Hf3ZrSe2 (Fmm2) / ML-r2SCAN / bulk modulus B: 123 GPa
Ca14CoFeO16 (P4/mmm) / ML-r²SCAN+U / bulk modulus B: 120 GPa
Na2MgPb (P63/mmc) / ML-r2SCAN / bulk modulus B: 23.7 GPa
nickel platinum germanide (Ni2PtGe) (P4/mmm) / ML-r2SCAN / bulk modulus B: 220 GPa
Bi4TeAs2P5 (Imma) / ML-r²SCAN+rVV10 / bulk modulus B: 49.4 GPa
TaPd8Al2 (Immm) / ML-r2SCAN / bulk modulus B: 180 GPa
CuAg2SbSe4 (P3m1) / ML-r²SCAN+rVV10 / bulk modulus B: 58 GPa
Sc3InOAg (P-3m1) / ML-r2SCAN / bulk modulus B: 96 GPa